Compound & Method & Result \\
\hline
rock-salt lithium iodide (110)/monoclinic arsenic telluride (201) junction & ML-r2SCAN+rVV10 with HSE06 band edges & E$_v$(LiI) - E$_v$(As$_2$Te$_3$) -1.12 eV \\
cubic manganese sulfide (100)/hexagonal molybdenum diselenide (0001) junction & ML-r2SCAN+rVV10 with HSE06 band edges & E$_v$(MnS) - E$_v$(MoSe$_2$) 0.12 eV \\
cubic SiGe (110)/tetragonal copper indium diselenide (101) junction & ML-r2SCAN+rVV10 with HSE06 band edges & E$_v$(SiGe) - E$_v$(CuInSe$_2$) 0.53 eV \\
R-3m Al4C3(0001) on Fd-3m Ge(110) & ML-r2SCAN+rVV10 with HSE06 band edges & E$_v$(Al$_4$C$_3$) - E$_v$(Ge) -0.94 eV \\
Fm-3m ZrO2(111) on Pnma SrCO3(001) & ML-r2SCAN+rVV10 with HSE06 band edges & E$_v$(ZrO$_2$) - E$_v$(SrCO$_3$) -0.70 eV \\
tetragonal Ag$_2$BaGeS$_4$ (001)/rhombohedral barium titanate (11$\bar{2}$0) junction & ML-r2SCAN+rVV10 with HSE06 band edges & E$_v$(Ag$_2$BaGeS$_4$) - E$_v$(BaTiO$_3$) 2.32 eV \\
orthorhombic YCuS$_2$ (001)/rhombohedral lanthanum aluminate (01$\bar{1}$2) junction & ML-r2SCAN+rVV10 with HSE06 band edges & E$_v$(YCuS$_2$) - E$_v$(LaAlO$_3$) 1.24 eV \\
cubic cobalt aluminate (110)/tetragonal germanium dioxide (110) junction & ML-r2SCAN+rVV10 with HSE06 band edges & E$_v$(CoAl$_2$O$_4$) - E$_v$(GeO$_2$) 1.50 eV \\
cubic indium arsenide (110)/tetragonal potassium tetrachloroplatinate (111) junction & ML-r2SCAN+rVV10 with HSE06 band edges & E$_v$(InAs) - E$_v$(K$_2$PtCl$_4$) 1.90 eV \\
orthorhombic lanthanum scandate (001)/α-BiNbO$_4$ (110) junction, fit 3 & ML-r2SCAN+rVV10 with HSE06 band edges & E$_v$(LaScO$_3$) - E$_v$(BiNbO$_4$) 0.22 eV \\
rhombohedral indium fluoride (10$\bar{1}$4)/tetragonal Ba$_2$ZnN$_2$ (110) junction & ML-r2SCAN+rVV10 with HSE06 band edges & E$_v$(InF$_3$) - E$_v$(Ba$_2$ZnN$_2$) -5.60 eV \\
rocksaline MgMoN$_2$ (0001)/cubic gallium phosphide (110) junction & ML-r2SCAN+rVV10 with HSE06 band edges & E$_v$(MgMoN$_2$) - E$_v$(GaP) 1.53 eV \\